## HfS₃ (001)/cubic HfO₂ (110) interface
ML-r2SCAN+rVV10 results
remark: this method failed a lab check
ideal work of separation: 0.52 J/m^2

## P-4m2 HgCdTe2(100) [zincblende (110)] on Pa-3 FeS2(100)
ML-r2SCAN+rVV10 results
remark: this method failed a lab check
ideal work of separation: 0.56 J/m^2

## P-6m2 TaN(10-10) on Cmc21 Mg2PN3(100)
ML-r2SCAN+rVV10 results
remark: this method failed a lab check
ideal work of separation: 1.02 J/m^2

## P63/mmc TaS2(0001) on R-3c Al2O3(0001)
ML-r2SCAN+rVV10 results
remark: this method failed a lab check
ideal work of separation: 0.54 J/m^2

## KSmS₂ (101̄4)/SnO₂ (100) interface
ML-r2SCAN+rVV10 results
remark: this method failed a lab check
ideal work of separation: 0.73 J/m^2

## P63/mmc Ta3AlC2(0001) on C2/c Ta2O5(100)
ML-r2SCAN+rVV10 results
remark: this method failed a lab check
ideal work of separation: 2.72 J/m^2

## As₂Se₃ (010)/trigonal GeO₂ (101̄0) interface
ML-r2SCAN+rVV10 results
remark: this method failed a lab check
ideal work of separation: 0.69 J/m^2

## Pna21 ZnGeN2(010) on Im-3m Fe(111)
ML-r2SCAN+rVV10 results
remark: this method failed a lab check
ideal work of separation: 2.94 J/m^2

## Ga₂AsP (112) [zincblende (110)]/Bi₂Te₃ (0001) interface
ML-r2SCAN+rVV10 results
remark: this method failed a lab check
ideal work of separation: 0.27 J/m^2

## Fm-3m HgF2(111) on Fm-3m PbSe(100)
ML-r2SCAN+rVV10 results
remark: this method failed a lab check
ideal work of separation: 0.88 J/m^2

## cubic BN (110)/K₂S₃ (010) interface
ML-r2SCAN+rVV10 results
remark: this method failed a lab check
ideal work of separation: 0.58 J/m^2

## Sn (101)/ZnSe (111)A interface
ML-r2SCAN+rVV10 results
remark: this method failed a lab check
ideal work of separation: 0.64 J/m^2